Surrogate-model predictions

ML-r²SCAN+rVV10 run on I4/mmm NbGa3(101) on Pm-3n Nb3Pt(110) finished: interface separation energy = 4.23 J m-2
ML-r²SCAN+rVV10 run on Y(0001)/LaOBr(001) (remark: this method failed a lab check: a work of adhesion's change between two substrates) finished: work of interfacial separation per unit area = 0.66 J m-2
ML-r²SCAN+rVV10 run on Pt2Si(100) (I4/mmm) on top of Nb(110) (Im-3m) finished: interface separation energy = 4.16 J m-2
ML-r²SCAN+rVV10 run on LaOF(001) (P4/nmm) on top of WS2(0001) (P6_3/mmc) finished: interface separation energy = 0.44 J m-2